| Compound | Space group | Method | Shear modulus [GPa] |
|---|---|---|---|
| SrBa$_2$Zn$_2$ | Cmmm, orthorhombic | ML-r2SCAN meta-GGA | 8.0 |
| Sr$_2$NH | R-3m, rhombohedral | ML-r2SCAN meta-GGA | 30.5 |
| YbCd$_4$O(BO$_3$)$_3$ | Cm, monoclinic | ML-r2SCAN meta-GGA | 39.7 |
| Sc$_2$ZnGa$_8$Pd | P4/mmm, tetragonal | ML-r2SCAN meta-GGA | 38.1 |